# A fitted model's guesses for real and hypothetical materials (not calculations)

With ML-r2SCAN+rVV10, we obtain for amorphous In-doped SiO₂ (9 cation % In) (remark: a learned potential made the glass) a mean coordination of the cations of 4.05.
Calculations on Cs₂SnAs₂O₆ (P-3m1) with ML-r2SCAN meta-GGA yield a hole mass (along c) of 10.6 m_e.
With ML-r2SCAN+rVV10 and r2SCAN, we obtain for Na₄PbS₄ (I-4m2) an electron polaron mass of 0.70 m_e.
With ML-r2SCAN meta-GGA, we obtain for EuCa₃SiN₄ (P6₃/m) a magnetisation of 0.572 T.
With ML-r2SCAN+U shifted to the HSE06 gap, we obtain for nickel stannate (R3c) a birefringence at 589 nm of 0.028.
With ML-r2SCAN meta-GGA, we obtain for Rh3ZnBe2 (Pmc21) a lowest plasmon of 20.5 eV.
With ML-r2SCAN meta-GGA, we obtain for Ti₄C₃S (P6₃/mmc) a universal anisotropy index of 0.0193.
With ML-HSE06+SOC, we obtain for the In₀.₁₈₇₅Al₀.₆₂₅Ga₀.₁₈₇₅As/Zn₀.₃₇₅Cd₀.₆₂₅S interface grown on GaAs(001) an estimated first layer's gap of 1.87 eV.